* β-Al0.75In0.25GaO3/β-AlGaO3 on β-Al0.25Ga1.75O3(010): an ML model of a dielectric-dependent hybrid with spin–orbit coupling (remark: this method failed a lab check) valence band offset ΔE$_{v}$ (positive if lower in β-AlGaO$_{3}$) 0.03 eV
* trigonal Ti$_{3}$CdB$_{5}$ (space group #164), (0001) surface: ML-r²SCAN surface energy per unit area 0.82 J/m2
* 1L-Bi$_{2}$Te$_{3}$ supported on W(111): ML-r²SCAN+rVV10 with HSE06 band edges (remark: this method failed a lab check) electron injection barrier -0.69 eV
* PbHfO3/Ba0.5Sr0.5TiO3 on LaInO3(001): an ML model of a dielectric-dependent hybrid with spin–orbit coupling (remark: this method failed a lab check) conduction band offset ΔE$_{c}$ (positive if lower in PbHfO$_{3}$) -0.77 eV
* Re$_{3}$Ag in contact with a-Al$_{2}$O$_{3}$: ML-r²SCAN (remark: a learned potential made the glass) work of separation with slabs frozen at the interface geometry 0.97 J/m2
* monoclinic LaY$_{3}$Se$_{6}$ (space group #11), neutral Se vacancy, Se-rich: ML-r²SCAN+rVV10 E$_{f}$ 3.64 eV
* 1L-Bi$_{2}$Se$_{3}$ supported on Rh(100): ML-r²SCAN+rVV10 with HSE06 band edges (remark: this method failed a lab check) electron injection barrier -0.53 eV
* monoclinic SrMoO$_{3}$ (space group #14), (001) surface, from the bulk band edges: ML-HSE ionization potential (IP) 3.96 eV
* cubic Na$_{8}$Al$_{6}$Si$_{6}$O$_{25}$ (space group #195): ML-r²SCAN electron band mass 0.53 m0
* hexagonal Zr (space group #194), dilute Ir impurity: ML-r²SCAN dissolution energy from the elemental solute -0.59 eV
* orthorhombic Sr$_{2}$NiIrIn$_{4}$ (space group #38), (010) surface: ML-r²SCAN E$_{vac}$ − E$_{F}$ 3.44 eV
* monolayer GaTe on Ir(100): ML-r²SCAN+rVV10 with HSE06 band edges (remark: this method failed a lab check) electron injection barrier 0.92 eV
* cubic Sr$_{4}$PtO$_{6}$ (space group #216): ML-r²SCAN G 43.6 GPa
* body-centered cubic Nb(111)/tetragonal NbTe$_{4}$(111) stack: ML-r²SCAN+rVV10 (remark: this method failed a lab check) work of separation per unit area 2.85 J/m2
* Cmc21 Y3GaO6(110) on F-43m CdS(110): ML-r²SCAN+rVV10 with HSE06 band edges valence band offset ΔE$_{v}$ (positive if lower in CdS) -0.88 eV
* Pd(001)/rutile-structured GeO$_{2}$(101): ML-r²SCAN+rVV10 (remark: this method failed a lab check) interface separation energy 1.61 J/m2